Estimates, from a fitted model

ML-estimated specific resistance [μΩ·cm]:
AlSn | 26.6
Mg₃Ga₅ | 25.0
NaAl₀.₉₈Ga₀.₀₂Si | 1897
Dy₃Ge₁₀Ir₂₉Si₄ | 201
ZnGa₃Pt₃ | 20.3
SmInCo₃ | 110
Ta₀.₈S₀.₂ | 128
ErCo6Sn6 | 81
Yb₂Ta₂Al | 73
In₈Co | 36.0
Rb₀.₉₅Na₀.₀₅B₅.₆₇ | 42.0
YPt₃Si | 84
La₀.₆₅Lu₀.₃₅As | 204
Mn₂Pt | 27.0
Al3Si5 | 22.9
TbCo₉Ge₄ | 128